Estimates, from a fitted model

Columns: ML-estimated direct gap [eV]; ML-estimated volume per atom [Å³/atom]; ML-estimated bulk modulus [GPa]
Sr2SiS4, 4.13, 24.4, 41.3
bismuth sodium sulfide BiNa3S3, 2.56, 23.5, 25.7
zirconium silver oxide ZrAg2O3, 2.76, 14.06, 114
osmium iron bismuth oxide Os2FeBiO8, 0.55, 11.83, 173
lanthanum yttrium iron oxide La0.24Y0.72FeO3, 2.29, 11.65, 179
Tl2GeS3, 2.16, 26.8, 20.7
NiB2Se4, 1.15, 17.40, 53
Si3AgP3, 1.46, 19.38, 68
silver scandium tin oxide AgSc0.94Sn0.06O2, 4.06, 13.78, 135
Ba0.3Sr0.7TiO3, 3.73, 12.19, 151
SnCdPAs, 0.86, 26.3, 60
scandium aluminum nitride Sc0.85Al0.15N, 2.05, 10.92, 215
cadmium gallium rhodium oxide CdGaRhO4, 2.51, 11.65, 189
K4La4SiS10, 3.23, 27.0, 36.8
SbBr, 1.32, 32.9, 17.0
Ag2SiSe3, 1.97, 24.0, 46.8
In2Ag2HgSe5, 0.82, 26.9, 42.1
Sn2SeO, 1.32, 22.5, 33.6
nickel chromium tungsten oxide Ni0.75Cr0.25WO4, 2.79, 10.81, 165
CuBiSeBr3, 1.46, 28.2, 22.6
CaSiTe2, 1.50, 29.7, 35.3
HfMg3IN3, 3.51, 15.62, 91
strontium cobalt sulfide Sr3CoS4, 2.10, 24.2, 58
AlHg0.1Sb0.9, 1.44, 28.5, 55